Estimated by a model fitted to DFT

compound & theory & remark & interfacial work of separation [J/m2] \\
\hline
Nb$_{5}$B$_{6}$(010)/ZnO(10$\bar{1}$0) stack & estimated r2SCAN+rVV10 & this method failed a lab check: work of separation & 2.6 \\
TaSe$_{3}$(10$\bar{1}$)/Pt$_{6}$Si$_{5}$(001) stack & estimated r2SCAN+rVV10 & - & 0.8 \\
Mg(10$\bar{1}$0)/Ni$_{3}$B(001) stack & estimated r2SCAN+rVV10 & - & 3.7 \\
RuB$_{2}$(110)/CaZnF$_{4}$(101) stack & estimated r2SCAN+rVV10 & this method failed a lab check: work of separation & 1.4 \\
Pd(001) deposited on TiO$_{2}$(001) (anatase structure) & estimated r2SCAN+rVV10 & this method failed a lab check: a work of adhesion's change between two substrates & 1.4 \\
V(110)/CaSnF$_{6}$(11$\bar{2}$0) stack & estimated r2SCAN+rVV10 & this method failed a lab check: work of separation & 2.7 \\
R-3m PtCoO2(0001) on C2/m Pt3Si(11-1) & estimated r2SCAN+rVV10 & - & 5 \\
Pm-3m ZrRh3(110) on P6/mmm ZrB2(10-11) & estimated r2SCAN+rVV10 & - & 4.4 \\